Machine-learned estimates follow: all values approximate what the named method would give, and none is a calculation or measurement. Some random noise has been added.

Next is an extra C atom between lattice sites at the interface of Ge(001) with an overlayer of Cr (remark: an idealized interface), where ML-estimated r2SCAN puts the best-site segregation energy (interface minus semiconductor interior) at -3.84 eV.
Result for Sb occupying one Si site at an interface site in the TiRh3 (relaxed from COD 1537861)/Si(001) stack (remark: an idealized interface), ML-estimated r2SCAN level, interface segregation energy: -1.1 eV.
Q: What is the ML-estimated r2SCAN bulk-to-interface segregation energy for one B atom in place of a host Si atom at the junction of Pt2Si and Si(111) (remark: an idealized interface)? A: 0.75 eV.
Note on the RhTe2 (relaxed from COD 1538719)/Ge(110) interface with interstitial Na (remark: an idealized interface): bulk-to-interface transfer energy (dopant energy at the best interface site minus that in the semiconductor) with ML-estimated r2SCAN is about -0.9 eV.
With the ML-estimated r2SCAN functional, the segregation energy (minimum dopant energy over interface sites minus its energy within the semiconductor) for Be occupying one Si site placed at the Ag3Sn-on-Si(001) interface (remark: an idealized interface) works out to -1.26 eV.
Using ML-estimated r2SCAN, we find that the interfacial dopant segregation energy for the CaBi2 (relaxed from COD 7226121)/Si(001) interface with an interstitial Cl atom (remark: an idealized interface) is -5.6 eV.
For a system consisting of an interstitial W atom located at the Si(001)/W (bcc) boundary (remark: an idealized interface), the ML-estimated r2SCAN best-site segregation energy is -2.70 eV.
Our ML-estimated r2SCAN estimate of the interfacial segregation energy for an interstitial Li atom at the SiGe(001) face beneath a layer of amorphous La0.6Sc0.4O1.5 (remark: an idealized interface; a learned potential made the glass) is about -1.38 eV.
For an interface between NiSb and Si(001) containing Al at a site normally held by Si (remark: an idealized interface), ML-estimated r2SCAN gives the interface segregation energy (lowest-energy interface site minus semiconductor bulk site) as about -0.3 eV.
The ML-estimated r2SCAN value of the best-site segregation energy (interface minus semiconductor interior) for S substituting for Si in the interfacial region of RuO2/Si(110) (remark: an idealized interface) is -2.5 eV.
The table lists the ML-estimated r2SCAN dopant segregation energy (best interface site relative to the semiconductor interior, negative if the interface is preferred) for the SrSi (relaxed from COD 1538529)/Si(110) heterointerface hosting the Fe interstitial (remark: an idealized interface) as -1.89 eV.
The value we adopt for the ML-estimated r2SCAN segregation energy (minimum dopant energy over interface sites minus its energy within the semiconductor) of W at an interstitial site sitting between the amorphous ScTaO4 film and the Si(001) surface (remark: an idealized interface; a learned potential made the glass) is 0.2 eV.
ML-estimated r2SCAN segregation energy (final minus initial energy as the dopant leaves the semiconductor interior for the best interface site) for the Ti2Cu3/Si(001) heterointerface hosting B on a host lattice site (remark: an idealized interface): -1.79 eV.
